# Learned estimates of DFT results for known or invented materials (not calculations)

Crystal; Symmetry; Method; Bulk resistivity at room temperature [μΩ·cm]
Cu3GeSr; P4/nmm, tetragonal; ML-DFT (PBEsol); 21.9
AuB8Hf3RhZr3; Pmmm, orthorhombic; ML-DFT (r2SCAN); 31.8
RuSb; P63/mmc, hexagonal; ML-DFT (PBEsol); 22.3
Ti2Cu2Sn2Rh; I-4m2; ML-DFT (PBEsol); 86
Si2Ti2W; P4/mbm, tetragonal; ML-DFT (r2SCAN); 28.2
Mn2Ni3Si10Sn3; P1, triclinic; ML-DFT (PBEsol); 52
Co6Ge5; Ibam, orthorhombic; ML-DFT (PBEsol); 74
As2RhSm2; P63/mmc, hexagonal; ML-DFT (r2SCAN); 71
Sb; P-421m, tetragonal; ML-DFT (r2SCAN); 34.7
CoNi2; Cmcm; ML-DFT (PBEsol); 2.12
BaCu9Pt4; I4/mcm, tetragonal; ML-DFT (r2SCAN); 11.7
B3Sc2; Pnna, orthorhombic; ML-DFT (PBEsol); 27.3
AlPtW4; P-6m2, hexagonal; ML-DFT (r2SCAN); 27.4
NaMn6N9; P-62m; ML-DFT (PBEsol); 83
NiP2W; P63/mmc, hexagonal; ML-DFT (r2SCAN); 22.4
Ba2In3Bi4; Cmce; ML-DFT (r2SCAN); 121